Approximate values: calculated results with some random noise added.

System: B in place of Al or Ga at the interface of Al0.25Ga0.75N on GaN(0001) (2.85×10¹⁴ per cm²); functional: approximate r²SCAN; change in band lineup (Al0.25Ga0.75N minus GaN): -0.05 eV.
Approximate HSE barrier to migration in the [0 0 1] direction for interstitial As (As(i)) diffusion in orthorhombic Si2N2O (Cmc21, singly positive) (remark: At the highest saddle the closed shell isn't the lowest electronic state; If the spin changes on the way, to 2 unpaired electrons, the barrier in r2SCAN could be as low as 0.53 eV; If the spin changes on the way, to 2 unpaired electrons, the barrier in HSE06 could be as low as 0.58 eV): about 1.14 eV.
The approximate HSE prediction for the charge-state transition level (−/2−) referenced to the VBM of v(O)–v(Y) in cubic Y2O3 is 5.03 eV.
Approximate HSE puts the metastable charge-state transition level (2−/3−) referenced to the VBM for a vacancy of La next to interstitial H in hexagonal La2O3 (P-3m1) at 4.85 eV.
We consider a TbN (100) (Fm-3m)/SrGd2O4 (001) (Pnma) heterostructure (remark: 4f levels left out), for which the approximate r2SCAN+rVV10 with HSE06 band edges ΔE_c (TbN relative to SrGd2O4) is about -2.58 eV.
For Si(Ga)–Sn(Ga) in InGaZnO4 (P2/m, long-range-ordered alloy), the complex binding energy (energy released on pairing) for neutral defects at the approximate HSE level of theory is -0.5 eV.
The approximate r²SCAN functional places the Gibbs energy of GB segregation for Pt with Si in solid solution (450 K) at about -1.1 eV.
